Formula  Space group  Functional  Predicted band gap [eV]
RbAu  No. 225  ML-HSE  2.63
CaPdBr6  No. 163  ML-HSE  1.96